These calculated values have been blurred a little, so none is exact.

For an interstitial fluorine atom at the interface of Al$_{0.25}$Ga$_{0.75}$As grown on (001)-oriented GaAs (1.56·10¹⁴ at./cm²), the dopant energy at the interface relative to that in bulk GaAs expected from approximate DFT (r2SCAN) is about -0.69 eV.
At the approximate DFT (r2SCAN) level, the dopant energy at the interface relative to that in bulk In$_{0.5}$Al$_{0.5}$As for Ge_Al, Ge_Ga or Ge_In at the In$_{0.5}$Al$_{0.5}$As/In$_{0.5}$Ga$_{0.5}$As(001) interface (1.44·10¹⁴ at./cm²) is about -0.14 eV.
With exchange and correlation described by approximate DFT (r2SCAN), the dopant energy at the interface relative to that in bulk AlAs for Be incorporated on Al or Ga sites at the AlAs/GaAs(001) heterojunction interface (0.78·10¹⁴ at./cm²) is -0.38 eV.
Modelling Mn in place of Al, Ga or In at the interface of In0.5Al0.5As on In0.5Ga0.5As(001) (1.44×10¹⁴ per cm²) with approximate hybrid DFT (HSE06), one finds that the dopant energy at the interface relative to that in bulk In$_{0.5}$Al$_{0.5}$As is about -0.06 eV.
The value we adopt for the approximate DFT (r2SCAN) dopant energy at the interface relative to that in bulk GaAs of Li_i at the GaAs/Ge(001) heterointerface (1.55·10¹⁴ at./cm²) is -0.28 eV.
The table lists the approximate DFT (r2SCAN) dopant energy at the interface relative to that in bulk Al$_{0.5}$Ga$_{0.5}$As for O in place of As at the interface of Al0.5Ga0.5As on GaAs(001) (0.78×10¹⁴ per cm²) as -0.03 eV.
Approximate hybrid DFT (HSE06) | Be incorporated on Al or Ga sites at the AlN/GaN(0001) heterojunction interface (2.85·10¹⁴ at./cm²) | dopant energy at the interface relative to that in bulk GaN | about -0.01 eV
For substitutional Zn on Ge or Si sites at the Ge/Si$_{0.25}$Ge$_{0.75}$(001) interface (1.59·10¹⁴ at./cm²) (remark: the alloy is an ordered stand-in), the approximate DFT (r2SCAN) segregation energy from bulk Ge is about 0.09 eV.
The approximate DFT (r2SCAN) prediction for the segregation energy from bulk Si of substitutional B on Ge or Si sites at the Si$_{0.75}$Ge$_{0.25}$/Si(001) interface (0.84·10¹⁴ at./cm²) (remark: the alloy is an ordered stand-in) is -0.1 eV.
Property: segregation energy from bulk Si; system: substitutional In on Ge or Si sites at the Ge/Si(110) interface (1.59·10¹⁴ at./cm²); approximate hybrid DFT (HSE06) value: about -0.52 eV.
Within approximate DFT (r2SCAN), the segregation energy from bulk Ge for substitutional Si on the Ge site at the GaAs/Ge(110) interface (1.46·10¹⁴ at./cm²) comes to about -0.07 eV.
